These calculated values have been blurred a little, so none is exact

Compound, Symmetry, System, Method, Remark, Result
monoclinic HfO2, -, nearest-neighbour configuration of S occupying one O site and Ta substituting for Hf, approximate HSE06, the host may rearrange around S_O–Ta_Hf(+7); S_O–Ta_Hf(+7) may not be converged; the host may rearrange around S_O(+6); S_O(+6) may not be converged; a level of S_O–Ta_Hf may be missing, pair binding energy (S_O(+6) + Ta_Hf(+1) → S_O–Ta_Hf(+7)) -1.07 eV
alpha-Al2O3, R-3c, vacant Al site immediately neighbouring the Ga_Al substitutional defect, approximate HSE06, Ga_Al–v_Al(+3) can rearrange into a lower defect; Ga_Al–v_Al can rearrange into a lower defect; v_Al(+2) can rearrange into a lower defect; the host may rearrange around v_Al(+2); v_Al can rearrange into a lower defect, fixed-charge binding energy (q = +3) -0.27 eV
3C-SiC, -, complex of N substituting for C and O substituting for C at nearest-neighbour separation, approximate HSE06, -, binding energy at E_F = mid-gap -1.17 eV